Surrogate-model predictions

We ran surrogate r²SCAN+rVV10 on γ-Ni(100)/tetragonal TaAs(101) and found that its work per unit area to separate the interface into two free surfaces is 3.8 J/m².
We ran surrogate r²SCAN+rVV10 on olivine-type BeAl₂O₄(010)/hexagonal BeO(112̄0) and found that its work per unit area to separate the interface into two free surfaces is 1.2 J/m².
When rutile-type IrO₂(100)/tetragonal AuI(001) is calculated with surrogate r²SCAN+rVV10 (remark: this method failed a lab check: work of separation), the work per unit area to separate the interface into two free surfaces is 0.5 J/m².
When Fm-3m Rh(111) on I4/mcm Zr2Ni(101) is calculated with surrogate r²SCAN+rVV10, the work per unit area to separate the interface into two free surfaces is 5.1 J/m².
We ran surrogate r²SCAN+rVV10 on tetragonal Mo₂B(101)/tetragonal Y₂BiO₂(103) and found that its work per unit area to separate the interface into two free surfaces is 2.2 J/m².
When 2H delafossite AgAlO₂(101̄0)/cubic InAs(110) is calculated with surrogate r²SCAN+rVV10, the work per unit area to separate the interface into two free surfaces is 0.7 J/m².
We ran surrogate r²SCAN+rVV10 on cubic CaS(100)/stannite-type Cu₂CdGeTe₄(001) and found that its work per unit area to separate the interface into two free surfaces is 0.5 J/m².
We ran surrogate r²SCAN+rVV10 on a Rh(111)/TiSi₂(111) (C49 structure) stack (remark: this method has passed no lab check, and failed one on pairs that react) and found that its reversible work per unit area to separate the interface into two free surfaces is 4.7 J/m².
When monoclinic Cu₆Sn₅(001)/orthorhombic TaVO₅(100) is calculated with surrogate r²SCAN+rVV10 (remark: this method failed a lab check: work of separation), the work per unit area to separate the interface into two free surfaces is 0.6 J/m².
When hexagonal Re(0001)/cubic BaS(100) is calculated with surrogate r²SCAN+rVV10 (remark: this method failed a lab check: work of separation), the work per unit area to separate the interface into two free surfaces is 1.3 J/m².
When orthorhombic CaTiO₃(010)/rhombohedral BaSnF₆(101̄0) is calculated with surrogate r²SCAN+rVV10, the work per unit area to separate the interface into two free surfaces is 1 J/m².
We ran surrogate r²SCAN+rVV10 on a Ca(111)/SiC(110) (zinc blende structure) stack (remark: this method failed its lab check) and found that its reversible work per unit area to separate the interface into two free surfaces is 2.4 J/m².
When rutile-type RuO₂(100)/rhombohedral KYS₂(101̄4) is calculated with surrogate r²SCAN+rVV10 (remark: this method failed a lab check: work of separation), the work per unit area to separate the interface into two free surfaces is 1.2 J/m².
When C2/m TaTe2(20-1) on P63/mmc Mg(0001) is calculated with surrogate r²SCAN+rVV10, the work per unit area to separate the interface into two free surfaces is 0.7 J/m².
When Fm-3m RbF(100) on P-6m2 GaSe(0001) is calculated with surrogate r²SCAN+rVV10, the work per unit area to separate the interface into two free surfaces is 0.2 J/m².
When tetragonal CdZnTe₂(100) [zincblende (110)]/monoclinic Cu₂GeSe₃(010) is calculated with surrogate r²SCAN+rVV10, the work per unit area to separate the interface into two free surfaces is 0.3 J/m².
When orthorhombic PdSi(011)/cubic LaRu₂(100) is calculated with surrogate r²SCAN+rVV10, the work per unit area to separate the interface into two free surfaces is 3.3 J/m².
When cubic Fe(111)/trigonal Nd₂O₂Se(0001) is calculated with surrogate r²SCAN+rVV10 (remark: this method failed a lab check: work of separation), the work per unit area to separate the interface into two free surfaces is 2.1 J/m².
When I-4 InPS4(100) on Pnma SnSe(100) is calculated with surrogate r²SCAN+rVV10, the work per unit area to separate the interface into two free surfaces is 0.2 J/m².
We ran surrogate r²SCAN+rVV10 on cubic TaN(100)/orthorhombic PtO₂(010) (remark: this method failed a lab check: work of separation) and found that its work per unit area to separate the interface into two free surfaces is 4.3 J/m².
We ran surrogate r²SCAN+rVV10 on R-3m Ge4As2Te7(0001) on Fm-3m ZrO2(111) and found that its work per unit area to separate the interface into two free surfaces is 0.3 J/m².
When orthorhombic Cr₃C₂(101)/tetragonal ZnGeAs₂(101) is calculated with surrogate r²SCAN+rVV10 (remark: this method failed a lab check: work of separation), the work per unit area to separate the interface into two free surfaces is 2.3 J/m².
We ran surrogate r²SCAN+rVV10 on a Mo(110)/SrHfO₃(001) (orthorhombic perovskite type) stack (remark: this method failed a lab check: a work of adhesion's change between two substrates) and found that its reversible work per unit area to separate the interface into two free surfaces is 1.9 J/m².
When tetragonal YSi₂(001)/cubic Cu₃Au(100) is calculated with surrogate r²SCAN+rVV10, the work per unit area to separate the interface into two free surfaces is 3.2 J/m².